Estimated by a model fitted to DFT

Compound & Method & Remark & Result \\
\hline
iron (110)/calcium titanate (100) & estimated r²SCAN+rVV10 & this method failed a lab check: a work of adhesion's change between two substrates & interface separation energy 1.6 J m⁻² \\
bismuth (0001)/strontium molybdate (112) & estimated r²SCAN+rVV10 & this method failed a lab check: a work of adhesion's change between two substrates & interface separation energy 0.3 J m⁻² \\
monoclinic molybdenum dioxide (100)/Bi$_{3}$Se$_{4}$ (0001) & estimated r²SCAN+rVV10 & - & work of separation per unit area 0.7 J m⁻² \\
Nb$_{3}$Au (111)/tantalum dioxide (100) & estimated r²SCAN+rVV10 & - & work of separation per unit area 2.5 J m⁻² \\